Predictions of a model fitted to DFT (not simulated directly):

We ran ML-DFT (r2SCAN) on amorphous SiO2-doped HfO2 (4 mol% SiO2) (remark: a learned potential made the glass) and found that its static dielectric constant is 18.5. When amorphous In2O3-SnO2-Al2O3 (molar ratio 42.2:43.8:14.1) is calculated with ML-DFT (r2SCAN) (remark: a learned potential made the glass), the static dielectric constant is 14.6. We ran ML-DFT (r2SCAN) on amorphous Hf39Al37Ti24 oxide (remark: a learned potential made the glass) and found that its static dielectric constant is 16.9. When amorphous La85Al15 oxynitride with 56% N is calculated with ML-DFT (r2SCAN) (remark: a learned potential made the glass), the static dielectric constant is 28.1. When amorphous P78Al15S7 oxide is calculated with ML-DFT (r2SCAN) (remark: a learned potential made the glass), the static dielectric constant is 4.72. When amorphous Si0.41B0.25La0.17Al0.17O1.3N0.27 is calculated with ML-DFT (r2SCAN) (remark: a learned potential made the glass), the static dielectric constant is 8.6. When amorphous S71Ge16Sb13 is calculated with ML-DFT (r2SCAN) (remark: a learned potential made the glass), the static dielectric constant is 8.7. When amorphous Hf53Nb17Zr15Lu15 oxide is calculated with ML-DFT (r2SCAN) (remark: a learned potential made the glass), the static dielectric constant is 19.9. We ran ML-DFT (r2SCAN) on amorphous As92La4Co4 oxide (remark: a learned potential made the glass) and found that its static dielectric constant is 9.4. We ran ML-DFT (r2SCAN) on amorphous C61Si39 (ρ = 2.389 g/cm³) (remark: a learned potential made the glass) and found that its static dielectric constant is 12.2. We ran ML-DFT (r2SCAN) on amorphous Si46Ge29Al14Ca11 oxide (remark: a learned potential made the glass) and found that its static dielectric constant is 5.91. We ran ML-DFT (r2SCAN) on amorphous La2O3-B2O3-Y2O3 (molar ratio 48:37:15) (remark: a learned potential made the glass) and found that its static dielectric constant is 17.3. We ran ML-DFT (r2SCAN) on amorphous SiO2-In2O3-ZnO (molar ratio 64.5:29:6.5) (remark: a learned potential made the glass) and found that its static dielectric constant is 9.1. We ran ML-DFT (r2SCAN) on amorphous MgO-P2O5 (molar ratio 71:29) (remark: a learned potential made the glass) and found that its static dielectric constant is 6.84. When amorphous Zr70Al21Se9 oxide is calculated with ML-DFT (r2SCAN) (remark: a learned potential made the glass), the static dielectric constant is 19.4. We ran ML-DFT (r2SCAN) on amorphous Hf0.66Ta0.18Al0.16O0.6N0.94 (remark: a learned potential made the glass) and found that its static dielectric constant is 23.7. When amorphous La0.56Si0.44O0.91N0.54 is calculated with ML-DFT (r2SCAN) (remark: a learned potential made the glass), the static dielectric constant is 19.2. We ran ML-DFT (r2SCAN) on amorphous Si50Hf50 oxide (remark: a learned potential made the glass) and found that its static dielectric constant is 9.1. We ran ML-DFT (r2SCAN) on amorphous Ge20Si56In24 (remark: a learned potential made the glass) and found that its static dielectric constant is 20.3. We ran ML-DFT (r2SCAN) on amorphous In64Zn24Sn12 oxide (remark: a learned potential made the glass) and found that its static dielectric constant is 15.6. We ran ML-DFT (r2SCAN) on amorphous Al2O3-SiO2-Nb2O5 (molar ratio 46.1:43.8:10.2) (remark: a learned potential made the glass) and found that its static dielectric constant is 7.9. We ran ML-DFT (r2SCAN) on amorphous Si80Y20 oxynitride with 48% N (remark: a learned potential made the glass) and found that its static dielectric constant is 9.2. When amorphous Zr45Si23Hf17B15 oxynitride with 36% N is calculated with ML-DFT (r2SCAN) (remark: a learned potential made the glass), the static dielectric constant is 17.8. We ran ML-DFT (r2SCAN) on amorphous TiO2-GeO2-Ta2O5 (molar ratio 61.6:30.3:8.1) (remark: a learned potential made the glass) and found that its static dielectric constant is 17.7. When amorphous P72B24N4 at 2.448 g/cm³ is calculated with ML-DFT (r2SCAN) (remark: a learned potential made the glass), the static dielectric constant is 18.7. When amorphous TeO2-Nb2O5-ZrO2 (molar ratio 75.1:15.6:9.2) is calculated with ML-DFT (r2SCAN) (remark: a learned potential made the glass), the static dielectric constant is 24.0. We ran ML-DFT (r2SCAN) on amorphous SiO2-Al2O3-K2O (molar ratio 59.2:28.9:12) (remark: a learned potential made the glass) and found that its static dielectric constant is 5.80. We ran ML-DFT (r2SCAN) on amorphous Si83Al13B4 oxynitride with 45% N (remark: a learned potential made the glass) and found that its static dielectric constant is 6.29. We ran ML-DFT (r2SCAN) on amorphous Si48Nb41Hf11 oxide (remark: a learned potential made the glass) and found that its static dielectric constant is 9.4. We ran ML-DFT (r2SCAN) on amorphous Fe51Zn44C5 at 2.618 g/cm³ (remark: a learned potential made the glass) and found that its static dielectric constant is 16.0. When amorphous Al2O3-SiO2-B2O3-GeO2 (molar ratio 31.9:39.1:13:15.9) is calculated with ML-DFT (r2SCAN) (remark: a learned potential made the glass), the static dielectric constant is 5.72. We ran ML-DFT (r2SCAN) on amorphous HfO2-SiO2-ZrO2 (molar ratio 64:30:6) (remark: a learned potential made the glass) and found that its static dielectric constant is 13.2.